Neural-network predictions for materials that may not exist (not first-principles results):

Calculations on La$_{2}$Mn$_{2}$Si$_{2}$N [C2/m] with ML-r²SCAN yield a G of 59 GPa.
With ML-HSE06 + spin-orbit coupling, we obtain for In0.3125Ga0.6875As/MgS0.9375Se0.0625 on InAs(110) (remark: this method failed a lab check) a VBO (first layer relative to the second layer) of 2.08 eV.
Calculations on melt-quenched amorphous SrSiTaO$_{x}$N$_{y}$ (Sr:Si:Ta = 73:18:9, O:N = 85:15) with ML-HSE06 (remark: a learned potential made the glass) yield an estimated E$_{g}$ (with band tails) of 3.49 eV.
With ML-r²SCAN, we obtain for the (001) surface of Ca3GeO5 [P21] (from the bulk band edges) an ionization potential of 4.19 eV.
Calculations on cubic K$_{2}$SnCl$_{6}$ (111) on hexagonal BeO (10-10) with ML-r2SCAN+rVV10 (remark: this method failed a lab check) yield a W$_{sep}$ of 0.39 J/m^2.
Calculations on La$_{6}$CoRuIn$_{2}$ [Fm-3m] with ML-r²SCAN yield an estimated band gap of 0.00 eV.
Calculations on the (11-20) CsRu(CN)$_{3}$ surface [R3m] (from the bulk band edges) with ML-r2SCAN+rVV10 yield an ionization potential of 5.56 eV.
Calculations on the Zr$_{3}$Nb/amorphous HfO$_{2}$ interface, with 7 O/nm² at the interface with ML-r²SCAN (remark: a learned potential made the glass; this method failed a lab check) yield an effective workfunction Φ$_{eff}$ of 3.52 eV.
With ML-r2SCAN+rVV10 with HSE06 band edges, we obtain for Pm-3n Cr3Si(100) on P-3m1 SnS2(0001) (remark: this method failed a lab check) an electron Schottky barrier of 0.71 eV.
Calculations on the (110) Ti$_{3}$CrC$_{4}$ surface [Cmmm] with ML-r²SCAN yield a surface energy σ of 3.24 J/m^2.
Calculations on Ag$_{2}$CdSnSe$_{2}$S$_{2}$ [C2] with ML-r²SCAN yield an electron band mass of 0.103 mₑ.
Calculations on Al$_{2}$PTe$_{3}$ [P-3m1] with ML-r²SCAN yield a ΔE$_{f}$ of -0.28 eV per atom.